Machine-learning estimates, not calculations

| Crystal | Space group | System | Theory | Remark | Result |
|---|---|---|---|---|---|
| α-quartz SiO2 | - | N on the O site beside Be on the Si site | ML-estimated HSE06 | shallow levels aren't counted | ε(-2/-3) above the valence band maximum 6 eV |
| monoclinic HfO2 | P21/c | substitutional B on the Hf site directly beside H at an interstitial site | ML-estimated HSE06 | - | binding energy for B_Hf(-2) + H_i(-1) → B_Hf–H_i(-3) 0.69 eV |
| wurtzite GaN | - | complex of Fe in place of one Ga atom and K replacing a Ga atom | ML-estimated HSE06 | - | binding energy (positive if they attract) (Fe_Ga(0) + K_Ga(-1) → Fe_Ga–K_Ga(-1)) 0.44 eV |
| 2H-AlN | - | complex of Re on the Al sublattice and Mn occupying one Al site at nearest-neighbour separation | ML-estimated HSE06 | shallow levels aren't counted | (+2/+1) level measured from the valence band maximum 1.45 eV |
| hexagonal La2O3 | P-3m1 | nearest-neighbor pair of a S_O substitution and a nitrogen atom occupying an oxygen site | ML-estimated HSE06 | - | energy lowering upon pairing, N_O(-1) + S_O(0) → N_O–S_O(-1) 0.13 eV |
| 4H-SiC | - | As_C-N_i complex | estimated HSE06 | - | complex binding energy for total charge +1 -0.49 eV |
| Hf0.5Zr0.5O2 in hafnia's polar orthorhombic form, with Hf and Zr in alternate (001) planes | - | single Ta atom replacing Hf next to Fe at a site normally held by Zr | estimated HSE06 | - | complex binding energy for total charge -3 0.1 eV |
| MgO | Fm-3m | Y substituting for Mg as a nearest neighbour of F at an interstitial site | surrogate HSE06 | - | binding energy (positive if they attract) (Y_Mg(+1) + F_i(0) → Y_Mg–F_i(+1)) 0.32 eV |
| rutile GeO2 | - | Be on Ge's site next to interstitial H | ML-estimated HSE06 | shallow levels aren't counted | thermodynamic charge transition level (+1/0) from the valence band 0.52 eV |
| diamond | - | Zn_C bound to a nearest-neighbour C vacancy in the -1 charge state | ML-HSE06 | - | activation energy for migration 8.26 eV |
| BeO | - | B atom at an interstitial site, q = +1, wurtzite | estimated HSE06 | - | kinetic barrier to long-range diffusion 1.26 eV |
| zircon-type HfSiO4 | - | vacancy on the oxygen site beside lutetium at a hafnium site | estimated HSE06 | - | binding energy at E_F = the conduction band's bottom -1.15 eV |
| diamond cubic Si | - | single Mn interstitial as a nearest neighbour of substitutional Sb on the Si site | estimated HSE06 | - | binding energy (positive if they attract) (Sb_Si(+1) + Mn_i(+1) → Sb_Si–Mn_i(+2)) -0.22 eV |
| bulk 2H-WSe2 | - | S on Se's site next to interstitial Co | estimated HSE06 | - | reaction energy gain for S_Se(0) + Co_i(+1) → S_Se–Co_i(+1) 0.01 eV |
| GaP | F-43m | migration of interstitial Ge, zinc-blende, charge -2 | ML-predicted r2SCAN | - | energy barrier for diffusion (excluding formation) 1 eV |
| α-Al2O3 | - | Sn occupying one Al site and an extra Ni atom between lattice sites side by side | ML-predicted HSE06 | - | neutral-state association energy 0.88 eV |
| h-BN | P63/mmc | Li_i defect immediately neighbouring Zn at a site normally held by B | ML-HSE06 | - | binding energy in the neutral charge state 5.41 eV |
| zinc-blende ZnTe | - | vacancy-mediated Cu_Zn (V_Zn partner) in charge state -2 | ML-predicted r2SCAN | - | migration energy 1.26 eV |
| Ge | Fd-3m | +2 state of interstitial Hf atoms, diamond-cubic | estimated r2SCAN | - | activation energy for migration 1.44 eV |
| Cu2O | - | +1 state of Fe atom at an interstitial site, cuprite | estimated r2SCAN | - | energy barrier for diffusion (excluding formation) 0.39 eV |
| monoclinic ZrO2 | - | Cd on the Zr sublattice as a nearest neighbour of the Li interstitial | ML-estimated HSE06 | - | binding energy (positive if they attract) (Cd_Zr(0) + Li_i(+1) → Cd_Zr–Li_i(+1)) 0.46 eV |
| LiTaO3 | R3c | In migration by the interstitial mechanism, rhombohedral, charge +3 | estimated HSE06 | - | long-range migration barrier 2.04 eV |
| Ga2O3 | C2/m | interstitial Mo diffusion, β-phase, charge +3 | ML-HSE06 | - | migration barrier 1.47 eV |
| InGaZnO4 | P2/m | Hf on Ga's site next to Zn on O's site, an ordered alloy | ML-HSE06 | - | fixed-charge binding energy (q = +3) -0.6 eV |